Machine-learning estimates, not calculations

CoGa₃(100)/PbSe(110) | ML-r²SCAN+rVV10 (remark: this method failed a lab check: work of separation) | work of separation W_sep: 1.04 J/m²
Mo₂C(101)/DyCl₃(001) | ML-r²SCAN+rVV10 (remark: this method failed a lab check: work of separation) | work of separation W_sep: 1.04 J/m²
Fd-3m YNi2(110) on R-3m PdCoO2(0001) | ML-r²SCAN+rVV10 | work of separation W_sep: 5.03 J/m²
InP(110)/BiOI(001) | ML-r²SCAN+rVV10 | work of separation W_sep: 0.25 J/m²
P42/mnm ZnF2(100) on P21/c LaVO4(010) | ML-r²SCAN+rVV10 | work of separation W_sep: 0.77 J/m²
Ru(0001)/V-terminated V₃Si(111) (A15 type) stack | ML-r²SCAN+rVV10 (remark: this method has passed no lab check, and failed one on pairs that react) | work of separation W_sep: 5.18 J/m²
InTaO₄(110)/MgSc₂S₄(110) | ML-r²SCAN+rVV10 | work of separation W_sep: 1.13 J/m²
PdTe₂(0001)/cubic ZrO₂(110) | ML-r²SCAN+rVV10 (remark: this method failed a lab check: work of separation) | work of separation W_sep: 0.58 J/m²